Approximate values from a learned model for real and hypothetical materials (not calculations).

According to ML-r²SCAN+rVV10 shifted to the HSE06 gap, C₆H₅LiOCo (P2₁2₁2₁) has a Δn(589 nm) of 0.21.
According to ML-r²SCAN shifted to the HSE06 gap with spin–orbit coupling, ThNAt (P4/nmm) has a Δn(589 nm) of 0.18.
According to ML-r²SCAN+rVV10 shifted to the HSE06 gap, ThPo2I2 (C2/m) has a Δn(589 nm) of 1.0.
According to ML-r²SCAN+rVV10 shifted to the HSE06 gap, Cs₃Se₂TaTe₂ (Fmm2) has a Δn(589 nm) of 0.09.
At the ML-r²SCAN shifted to the HSE06 gap level, KO₈PV₂ (Pnma) shows a Δn(589 nm) of 0.10.
According to ML-r²SCAN shifted to the HSE06 gap, Sr3MgO4 (Pmn21) has a Δn(589 nm) of 0.020.
At the ML-r²SCAN+rVV10 shifted to the HSE06 gap level, Cl₂CuI₈PbTl₆ (P1̄) shows a Δn(589 nm) of 0.4.
At the ML-r²SCAN shifted to the HSE06 gap level, Ba₃BrGd₂O₁₃Yb₅ (P1) shows a Δn(589 nm) of 0.022.
At the ML-r²SCAN shifted to the HSE06 gap level, ordered Hg₀.₅Cd₀.₅S (P4̄m2) shows a Δn(589 nm) of 0.04.
According to ML-r²SCAN shifted to the HSE06 gap, Be₂₃P₁₄Si₃ (Pm) has a Δn(589 nm) of 0.21.
At the ML-r²SCAN+rVV10 shifted to the HSE06 gap level, CaTe₄Y₂ (Pnma) shows a Δn(589 nm) of 0.14.
At the ML-r²SCAN shifted to the HSE06 gap with spin–orbit coupling level, K3Ac2LuS6 (C2/m) shows a Δn(589 nm) of 0.13.
According to ML-r²SCAN shifted to the HSE06 gap, BaCrMoTe₄ (P1̄) has a Δn(589 nm) of 0.7.
At the ML-r²SCAN+rVV10 shifted to the HSE06 gap level, Br₃F₂Y (P6₃/mmc) shows a Δn(589 nm) of 0.9.
At the ML-r²SCAN shifted to the HSE06 gap level, Cs₂F₄Pd (P4/mmm) shows a Δn(589 nm) of 0.05.
At the ML-r²SCAN shifted to the HSE06 gap level, Gd₆O₁₂Re (R3̄) shows a Δn(589 nm) of 0.08.
At the ML-r²SCAN shifted to the HSE06 gap level, Ba₂CuO₆Se (I4/mmm) shows a Δn(589 nm) of 0.3.
According to ML-r²SCAN+rVV10 shifted to the HSE06 gap, Br₈Cd₃Ge (R3̄m) has a Δn(589 nm) of 0.06.
At the ML-r²SCAN shifted to the HSE06 gap level, Hf₁₅O₃₂Pb (P1) shows a Δn(589 nm) of 0.05.
According to ML-r²SCAN+U+rVV10 shifted to the HSE06 gap, CdCl₆NpTl (C2/c) has a Δn(589 nm) of 0.03.
At the ML-r²SCAN shifted to the HSE06 gap level, CoLiSSe (P6₃mc) shows a Δn(589 nm) of 0.8.
At the ML-r²SCAN shifted to the HSE06 gap level, AsCsO₈TaTlU (P2/c) shows a Δn(589 nm) of 0.07.
At the ML-r²SCAN+U shifted to the HSE06 gap level, CaCdFeO₆Ta (R3) shows a Δn(589 nm) of 0.04.
At the ML-r²SCAN+rVV10 shifted to the HSE06 gap level, AlC₃Cl₄LiO₆ (Pnma) shows a Δn(589 nm) of 0.14.
According to ML-r²SCAN shifted to the HSE06 gap, NaO₄OsRb₂ (I4/mmm) has a Δn(589 nm) of 0.4.
According to ML-r²SCAN+rVV10 shifted to the HSE06 gap, Ca₆SSb₂Si (P2₁/c) has a Δn(589 nm) of 0.3.
At the ML-r²SCAN shifted to the HSE06 gap level, CaBiAlO4 (Cmcm) shows a Δn(589 nm) of 0.15.
At the ML-r²SCAN shifted to the HSE06 gap level, O₇Pb₃Tc₂ (I4/mmm) shows a Δn(589 nm) of 0.17.
According to ML-r²SCAN shifted to the HSE06 gap, Ce₂Li₃S₆Sm (P2₁) has a Δn(589 nm) of 0.07.
According to ML-r²SCAN+rVV10 shifted to the HSE06 gap, K3Y3WS8 (R-3m) has a Δn(589 nm) of 0.4.
According to ML-r²SCAN+rVV10 shifted to the HSE06 gap, Br₄Cl₂Cs₂Th (C2/m) has a Δn(589 nm) of 0.04.
At the ML-r²SCAN shifted to the HSE06 gap level, AlBLi₂S₄ (I4̄) shows a Δn(589 nm) of 0.015.